ML estimates for possibly hypothetical materials (not simulated directly)

- ScIr4Ge2 [Cmme]: ML-r²SCAN log moment slope with log volume 3.50
- MgCrNaF6 [Cc]: ML-r2SCAN+U log moment slope with log volume 0.02
- Mo2GaNbBa2O10 [P312]: ML-r2SCAN+U log moment slope with log volume 0.25
- NbCoPb2O6 [P21/c]: ML-r2SCAN+U log moment slope with log volume 0.08